Estimated by a model fitted to DFT

## orthorhombic PtGe2(110) covered by monoclinic Ta2Se3(10-1)
ML-estimated r2SCAN+rVV10 results
W_sep: 0.64 J m⁻²

## SiC(100) (F-43m) covered by cubic RbBr(100)
ML-estimated r2SCAN+rVV10 results
W_sep: 0.51 J m⁻²

## orthorhombic InVO4(010) covered by tetragonal ScPO4(100)
ML-estimated r2SCAN+rVV10 results
W_sep: 1.89 J m⁻²

## trigonal CaMg2N2(0001) covered by AlB2-type YSi2(11-20)
ML-estimated r2SCAN+rVV10 results
remark: this method failed a lab check: work of separation
W_sep: 0.91 J m⁻²

## tetragonal LaCuOSe(100) covered by orthorhombic BaZnF4(010)
ML-estimated r2SCAN+rVV10 results
W_sep: 0.61 J m⁻²

## tetragonal SnO(001) covered by rhombohedral RbLuO2(0001)
ML-estimated r2SCAN+rVV10 results
W_sep: 0.22 J m⁻²

## tetragonal SrGa4(112) covered by TaN(10-10) (P-6m2)
ML-estimated r2SCAN+rVV10 results
W_sep: 1.33 J m⁻²

## Cmcm HfGe2(021) on Pm-3m HfRu(111)
ML-estimated r2SCAN+rVV10 results
W_sep: 3.81 J m⁻²

## monoclinic Cu2SnS3(010) covered by cubic KCl(110)
ML-estimated r2SCAN+rVV10 results
W_sep: 0.41 J m⁻²

## wurtz-stannite AgCd2GaS4(110) covered by orthorhombic PtSi(011)
ML-estimated r2SCAN+rVV10 results
remark: this method failed a lab check: work of separation
W_sep: 1.25 J m⁻²

## W(110) on HfSi2(101) (C49 structure)
ML-estimated r2SCAN+rVV10 results
remark: this method has passed no lab check, and failed one on pairs that react
W_sep: 3.95 J m⁻²

## tetragonal YB4(001) covered by B2 YAg(100)
ML-estimated r2SCAN+rVV10 results
W_sep: 5.78 J m⁻²